Machine-learning estimates, not calculations

{"formula": "terbium(0001)/vanadium dihydride (111) stack", "xc": "ML-predicted r2SCAN+rVV10", "work of separation per unit area [J/m^2]": 2.74}
{"formula": "SrNbO3(010)/neodymium monoselenide (100) stack", "xc": "ML-predicted r2SCAN+rVV10", "work of separation per unit area [J/m^2]": 2.43}
{"formula": "tetragonal molybdenum dioxide (100)/CdZnTe2(100) [zincblende (110)] stack", "xc": "ML-predicted r2SCAN+rVV10", "remark": "this method failed a lab check: work of separation", "work of separation per unit area [J/m^2]": 0.27}
{"formula": "Ba2Nb5O9(001)/ScPd3(100) stack", "xc": "ML-predicted r2SCAN+rVV10", "work of separation per unit area [J/m^2]": 2}
{"formula": "P4/mmm MnAl(201) on Fm-3m Li3Sb(110)", "xc": "ML-predicted r2SCAN+rVV10", "remark": "this method failed a lab check: work of separation", "work of separation per unit area [J/m^2]": 1.43}
{"formula": "HoRh(111)/tantalum disilicide (0001) stack", "xc": "ML-predicted r2SCAN+rVV10", "work of separation per unit area [J/m^2]": 4.02}
{"formula": "I-42m Cu2ZnGeSe4(001) on P4/nmm WO3(001)", "xc": "ML-predicted r2SCAN+rVV10", "work of separation per unit area [J/m^2]": 0.54}
{"formula": "Pnma Ni2Ge(100) on P63/mmc Re(10-10)", "xc": "ML-predicted r2SCAN+rVV10", "work of separation per unit area [J/m^2]": 4}
{"formula": "molybdenum diphosphide (010)/beryllium(0001) stack", "xc": "ML-predicted r2SCAN+rVV10", "work of separation per unit area [J/m^2]": 1.73}
{"formula": "Ni5Ge3(100)/Nb4N5(100) stack", "xc": "ML-predicted r2SCAN+rVV10", "work of separation per unit area [J/m^2]": 2.73}
{"formula": "actinium(100)/BaNb7O9(001) stack", "xc": "ML-predicted r2SCAN+rVV10", "work of separation per unit area [J/m^2]": 2.58}
{"formula": "HoTl(110)/PdHg(110) stack", "xc": "ML-predicted r2SCAN+rVV10", "work of separation per unit area [J/m^2]": 2.19}
{"formula": "P31c Ge3N4(10-10) on P4/nmm AgLaOS(102)", "xc": "ML-predicted r2SCAN+rVV10", "work of separation per unit area [J/m^2]": 1.32}
{"formula": "PrMg(100)/iron monosilicide (100) stack", "xc": "ML-predicted r2SCAN+rVV10", "remark": "this method failed a lab check: work of separation", "work of separation per unit area [J/m^2]": 3.14}
{"formula": "C2/c BiVO4(110) on I41/a CaWO4(101)", "xc": "ML-predicted r2SCAN+rVV10", "work of separation per unit area [J/m^2]": 1.45}
{"formula": "nickel monoaluminide (110)/V-terminated cubic perovskite-structured SrVO3(001) stack", "xc": "ML-predicted r2SCAN+rVV10", "remark": "this method has passed no lab check, and failed one on pairs that react", "interface separation energy [J/m^2]": 1.49}
{"formula": "thallium hexachloroplatinate (111)/calcium orthostannate (010) stack", "xc": "ML-predicted r2SCAN+rVV10", "work of separation per unit area [J/m^2]": 0.88}
{"formula": "ErMg(110)/scandium niobate (110) stack", "xc": "ML-predicted r2SCAN+rVV10", "remark": "this method failed a lab check: work of separation", "work of separation per unit area [J/m^2]": 2.18}
{"formula": "Ir(001) on TiC(110) (rock salt structure)", "xc": "ML-predicted r2SCAN+rVV10", "remark": "this method has passed no lab check, and failed one on pairs that react", "interface separation energy [J/m^2]": 5.67}
{"formula": "chromium(110)/Sn-terminated orthorhombic perovskite-structured calcium stannate (010) stack", "xc": "ML-predicted r2SCAN+rVV10", "remark": "this method failed a lab check: a work of adhesion's change between two substrates", "interface separation energy [J/m^2]": 3.35}
{"formula": "LaGa2(0001)/trinickel phosphide (110) stack", "xc": "ML-predicted r2SCAN+rVV10", "work of separation per unit area [J/m^2]": 2.66}
{"formula": "dinickel silicide (100)/pentamolybdenum trisilicide (110) stack", "xc": "ML-predicted r2SCAN+rVV10", "work of separation per unit area [J/m^2]": 4.49}
{"formula": "P63/mmc Ti3Al(0001) on P63/mmc Al5C3N(0001)", "xc": "ML-predicted r2SCAN+rVV10", "remark": "this method failed a lab check: work of separation", "work of separation per unit area [J/m^2]": 2.07}
{"formula": "monoclinic molybdenum dioxide (010)/Pd3Sn(100) stack", "xc": "ML-predicted r2SCAN+rVV10", "work of separation per unit area [J/m^2]": 1.35}
{"formula": "barium germanate (001)/tin selenide (100) (Pnma) stack", "xc": "ML-predicted r2SCAN+rVV10", "work of separation per unit area [J/m^2]": 0.5}
{"formula": "NbIr(101)/ilmenite-type calcium stannate (10-14) stack", "xc": "ML-predicted r2SCAN+rVV10", "remark": "this method failed a lab check: work of separation", "work of separation per unit area [J/m^2]": 2.07}
{"formula": "iridium(100)/neodymium(0001) stack", "xc": "ML-predicted r2SCAN+rVV10", "work of separation per unit area [J/m^2]": 4.49}
{"formula": "CoAl(110) on Si3N4(0001) (β-silicon nitride structure)", "xc": "ML-predicted r2SCAN+rVV10", "remark": "this method failed its lab check", "interface separation energy [J/m^2]": 2.27}
{"formula": "rhombohedral lanthanum aluminate (10-14)/neodymium aluminate (11-20) stack", "xc": "ML-predicted r2SCAN+rVV10", "work of separation per unit area [J/m^2]": 3.51}
{"formula": "P4/mbm V3B2(100) on P4/mmm MnAl(001)", "xc": "ML-predicted r2SCAN+rVV10", "work of separation per unit area [J/m^2]": 5.19}
{"formula": "P3221 SiO2(01-11) on F-43m InAs(110)", "xc": "ML-predicted r2SCAN+rVV10", "work of separation per unit area [J/m^2]": 0.48}
{"formula": "antimony telluride (0001)/Rb2CaH4(001) stack", "xc": "ML-predicted r2SCAN+rVV10", "work of separation per unit area [J/m^2]": 0.18}